triclinic CuY$_{3}$GeSe$_{7}$ [P$\bar{1}$, No. 2]; ML-r2SCAN+rVV10; average lattice thermal conductivity κ$_{L}$ at room temperature without isotope scattering (Boltzmann transport equation, r2SCAN) 1.1 W m⁻¹ K⁻¹
amorphous Sb16S64Se20; ML-r2SCAN+rVV10 (remark: a learned potential made the glass); gravimetric density 3.3 g/cm^3
tetragonal BeCd$_{3}$Se$_{4}$ [I$\bar{4}$2m, No. 121], Li$_\text{Cd}$ center; ML-r2SCAN+rVV10 with HSE06 band edges (remark: further charges may be stable); (-/0) defect level above the top of the valence band 0.2 eV
monoclinic ZnSrGe [C2/m, No. 12]; ML-r2SCAN meta-GGA; shear modulus 34 GPa
B$_{6}$As(10$\bar{1}$1)/LiBr(100); ML-r2SCAN+rVV10 with HSE06 band edges; valence band discontinuity ΔE$_{v}$ (positive if higher in B$_{6}$As) 1.6 eV
a-Si$_{23}$La$_{8.5}$Y$_{3.9}$O$_{64.6}$; ML-r2SCAN meta-GGA (remark: a learned potential made the glass); formation energy -3.2 eV per atom
amorphous SiO2/HfO2 with an oxide layer of 75% Lu and 25% Yb; ML-r2SCAN meta-GGA (remark: a learned potential made the glass; this method failed a lab check; the HfO2 is largely crystalline); threshold voltage shift -0.26 V
monoclinic InSc$_{3}$Rb$_{4}$F$_{16}$ [P2$_{1}$/m, No. 11]; ML-G0W0 with spin-orbit coupling; estimated E$_{g}$ 10.6 eV
TaSbO5 [P21/m]; ML-r2SCAN+rVV10; bulk elastic modulus 154 GPa
PtGa$_{2}$/AlGaSb$_{2}$(110) Schottky junction; ML-r2SCAN meta-GGA; areal energy density of the interface 0.6 J m-2
tetragonal Rh$_{2}$Be$_{4}$Y$_{15}$Ca$_{6}$Sr$_{12}$ [I4/mmm, No. 139]; ML-r2SCAN meta-GGA; heat of formation 0.0 eV per atom
Y$_{2}$SiO$_{5}$(001) covered by Li(110); ML-r2SCAN+rVV10 with HSE06 band edges; n-type Schottky barrier height 1.7 eV
monoclinic Mg$_{2}$Te$_{3}$O$_{8}$ [C2/c, No. 15]; an ML model of an optimally tuned hybrid with spin-orbit coupling; estimated E$_{g}$ 5.6 eV
amorphous Si60K19P18B3 oxide; ML-r2SCAN+rVV10 (remark: a learned potential made the glass); formation energy -2.8 eV per atom
monoclinic Pd$_{3}$Ir$_{2}$Mo$_{2}$V$_{8}$Th [P2, No. 3]; ML-r2SCAN meta-GGA; bulk elastic modulus 196 GPa
monoclinic Be$_{3}$Zn$_{2}$MgTe$_{6}$ [C2, No. 5], V$_\text{Mg}$ center, in the growth that favours it most; ML-r2SCAN with HSE06 band edges (remark: further charges may be stable); formation energy with the Fermi level at midgap 0.2 eV
CaCrO$_{4}$(101)/BaSnO$_{3}$(100); ML-r2SCAN+rVV10 with HSE06 band edges; valence band discontinuity ΔE$_{v}$ (positive if higher in CaCrO$_{4}$) -1.3 eV
trigonal Sc$_{3}$TeBr$_{7}$ [P3m1, No. 156]; ML-r2SCAN+rVV10; electron effective mass m* 2.1 m₀
triclinic Np$_{2}$Tl$_{7}$As$_{7}$Pb$_{7}$O$_{40}$ [P$\bar{1}$, No. 2], (001) slab; ML-r2SCAN meta-GGA; surface energy 0.3 J m-2
VNi$_{2}$Ga/GaAs(110) Schottky junction; ML-r2SCAN meta-GGA; areal energy density of the interface 0.8 J m-2
Pr$_{2}$O$_{2}$S(01$\bar{1}$1)/MoSe$_{2}$(0001); ML-r2SCAN+rVV10 with HSE06 band edges (remark: 4f levels left out); valence band discontinuity ΔE$_{v}$ (positive if higher in Pr$_{2}$O$_{2}$S) -0.5 eV
triclinic MnHf$_{24}$Ge$_{15}$ [P$\bar{1}$, No. 2]; ML-r2SCAN meta-GGA; shear modulus 84 GPa
ferroelectric orthorhombic ZrO$_{2}$(110) on HfSiO$_{4}$(101); ML-r2SCAN+rVV10 (remark: this method failed a lab check); work of separation 2.6 J m-2
triclinic VLi$_{3}$SeTe$_{3}$ [P1, No. 1]; ML-r2SCAN and r2SCAN+rVV10; static ε$_{r}$ 8